Neural-network predictions (not first-principles results).

W$_{0.45}$B$_{0.38}$Ta$_{0.17}$ amorphous alloy by ML-r2SCAN (remark: a learned potential made the glass; the modulus is about 15% above a fully relaxed glass's) -> elastic modulus (E) 297 GPa
amorphous Ge56Ga19Se25 by ML-r²SCAN+rVV10 (remark: a learned potential made the glass) -> elastic modulus (E) 68 GPa
a-B$_{0.5}$Zr$_{0.46}$Mo$_{0.04}$ by ML-r2SCAN (remark: a learned potential made the glass; the modulus is about 15% above a fully relaxed glass's) -> elastic modulus (E) 179 GPa
a-Si$_{0.74}$Bi$_{0.26}$O$_{1.87}$ by ML-r²SCAN+rVV10 (remark: a learned potential made the glass) -> elastic modulus (E) 56 GPa
amorphous Ge17Si36Te47 by ML-r²SCAN+rVV10 (remark: a learned potential made the glass) -> elastic modulus (E) 31.1 GPa
a-Mg$_{0.84}$C$_{0.08}$N$_{0.08}$ (2.244 g/cc) by ML-r²SCAN+rVV10 (remark: a learned potential made the glass) -> elastic modulus (E) 58 GPa
a-Ge$_{0.54}$As$_{0.26}$Te$_{0.2}$ by ML-r²SCAN+rVV10 (remark: a learned potential made the glass) -> elastic modulus (E) 44.9 GPa
a-Ta$_{0.78}$Bi$_{0.14}$Nb$_{0.08}$O$_x$ by ML-r²SCAN+rVV10 (remark: a learned potential made the glass) -> elastic modulus (E) 83 GPa
a-B$_{0.33}$C$_{0.29}$Y$_{0.27}$Co$_{0.11}$ (2.586 g/cc) by ML-r²SCAN+rVV10 (remark: a learned potential made the glass) -> elastic modulus (E) 185 GPa
amorphous aluminum silicon oxynitride (Al$_{0.9}$Si$_{0.1}$O$_{0.743}$N$_{0.538}$) by ML-r²SCAN+rVV10 (remark: a learned potential made the glass) -> elastic modulus (E) 194 GPa
Fe$_{0.66}$Si$_{0.2}$Zr$_{0.14}$ amorphous alloy by ML-r2SCAN (remark: a learned potential made the glass; the modulus is about 15% above a fully relaxed glass's) -> elastic modulus (E) 142 GPa
a-In$_{0.63}$Sn$_{0.29}$Mg$_{0.08}$O$_{1.6}$ by ML-r²SCAN+rVV10 (remark: a learned potential made the glass) -> elastic modulus (E) 115 GPa